- C2H4LiO5As (space group P21/c): ML-r²SCAN+rVV10 Debye temperature 361 K
- SrCu2GaZr4 (space group I-42m): ML-r²SCAN Debye temperature 271 K
- La8Cu9Ni4As4Pt3 (space group Fdd2): ML-r²SCAN Debye temperature 247 K
- (NO)(SO2)(BF4) (space group P1): ML-r²SCAN Debye temperature 254 K
- Au6CoAl2 (space group P-62m): ML-r²SCAN Debye temperature 201 K
- In3AlP4 (space group P-43m): ML-r²SCAN Debye temperature 345 K
- CaScIn6 (space group P4/mmm): ML-r²SCAN Debye temperature 222 K
- Sr2(CN2)F2 (space group P-3m1): ML-r²SCAN Debye temperature 255 K
- MgAs4 (space group P21/c): ML-r²SCAN Debye temperature 303 K
- SrCaCrNbO6 (space group Pc): ML-r²SCAN+U Debye temperature 640 K
- Mn8N (space group I41/a): ML-r²SCAN Debye temperature 437 K
- BaZr2GeAs (space group I4mm): ML-r²SCAN Debye temperature 272 K
- Sm3Ir2Ge2 (space group Cmcm): ML-r²SCAN Debye temperature 258 K
- AlMo4S8 (space group R3m): ML-r²SCAN Debye temperature 437 K
- Nb2FeZn3 (space group P63/mmc): ML-r²SCAN Debye temperature 422 K
- CaMn2Fe3Si12 (space group R3m): ML-r²SCAN Debye temperature 678 K
- RaSn3O4 (space group P-62c): ML-r²SCAN+U Debye temperature 219 K
- Hf4Ag3Pt4RhAu4 (space group Pmmm): ML-r²SCAN Debye temperature 261 K
- RbK5Be8O11 (space group P-1): ML-r²SCAN Debye temperature 461 K
- CaNiPd (space group C2/m): ML-r²SCAN Debye temperature 307 K
- La4CoSn2 (space group P4bm): ML-r²SCAN Debye temperature 207 K
- Mg5Mn15Zn4In8Sn24 (space group Cm): ML-r²SCAN Debye temperature 248 K
- TiMgSiIn (space group F-43m): ML-r²SCAN Debye temperature 375 K
- Ac3Cu (space group Pnma): ML-r²SCAN Debye temperature 120 K